Machine-learning estimates, not calculations

ML-r2SCAN+rVV10 gives hexagonal CrSi₂(10-10) with a pyrochlore-type La₂Zr₂O₇(110) overlayer a W_sep of 1.4 J m-2.